Estimated by a model fitted to DFT

According to surrogate r²SCAN+rVV10, a film of tetragonal dicobalt boride (101) on cubic lithium(100) has an ideal work of separation (W_sep) of 2.64 J/m2.
At the surrogate r²SCAN+rVV10 level, a film of cubic Sc3InN(110) on tetragonal thallium indium diselenide (110) (remark: this method failed a lab check: work of separation) shows an ideal work of separation (W_sep) of 2.09 J/m2.